- Dy₄Zr₃Ge₆Bi₈O₃₆ (Pc), at T = 300 K: ML-r²SCAN isotopically pure lattice thermal conductivity 1.15 W/(m K)
- MgSr₃O (Pm3̄m): ML-r²SCAN bulk modulus 33.6 GPa
- Mg₃FeB₄ (R3̄m): ML-r²SCAN bulk modulus 113 GPa
- CuAuCoSi₂ (I4̄m2): ML-r²SCAN estimated band gap 0.00 eV
- rhombohedral RbTbSe₂ (101̄4)/tetragonal Ca₄Sb₂O (001) heterointerface: ML-r²SCAN+rVV10 with HSE06 band edges (remark: 4f levels left out) valence offset (film less substrate) -1.46 eV
- Ho5N6 (P63/mcm), neutral Ho vacancy, Ho-rich: ML-r²SCAN formation energy 7.38 eV
- Al₂SbAs (P4̄m2), one arsenic and one antimony atom with their lattice sites swapped, charge: 0: ML-r²SCAN+rVV10 energy to exchange two nearby atoms -0.22 eV
- Al0.8125Ga0.1875Sb/InAs0.375P0.625 on GaSb(001): ML-HSE06 + SOC (remark: this method failed a lab check) hole barrier from the first layer into the second 0.40 eV
- Al₂K₃As₃ (P2₁/m), Tm_Al: ML-HSE06 (remark: further charges may be stable; 4f levels left out) transition level above valence band (0/-1) 2.11 eV
- junction between CaSnO₃ and LaAlₓSc₁₋ₓO₃ (x = 0.5) on NaNbO₃(001): an ML model of a dielectric-dependent hybrid + SOC (remark: this method failed a lab check) hole barrier from the first layer into the second -0.79 eV
- rhombohedral InSe (0001)/rhombohedral Al₆Ge₅ (101̄1) heterointerface: ML-r²SCAN+rVV10 with HSE06 band edges valence offset (film less substrate) -0.62 eV
- IrCuTeO₆ (P3̄1c): ML-r²SCAN plasma frequency 1.25 eV